Estimates from a network trained on simulations (not calculations).

compound  symmetry  theory  reflectivity for light of wavelength 650 nm [%]
ScVGe  I4/mmm  ML-r²SCAN  50.8
Pt4Sr3As4  Pmmm  ML-r²SCAN  44.0
W4Nb2Zr6Hf9Sr3  R-3m  ML-r²SCAN  53.0
PtCe  Cmcm  ML-r²SCAN  43.7
AlCeSi2  P-3m1  ML-r²SCAN  47.3
ZrTi2Nb  F-43m  ML-r²SCAN  52.7
InIrNb  P63/mmc  ML-r²SCAN  59.8
Hf2Zn4B  P21/m  ML-r²SCAN  54.4
Au6BiMgCa8  R3m  ML-r²SCAN  64.3
Cu5In10Y9Ca6  P-3  ML-r²SCAN  56.3
InRh2Er  P4/mmm  ML-r²SCAN  56.0
Sr2Ir3AgSn4  P-4m2  ML-r²SCAN  60.3
Ga2Al4Ti2ZrGe6  P21/m  ML-r²SCAN  57.4
Ba2RhCu  Amm2  ML-r²SCAN  47.8
CoMnLaGe2  Pm  ML-r²SCAN  48.4
In5TiScC2  P4/mmm  ML-r²SCAN  56.4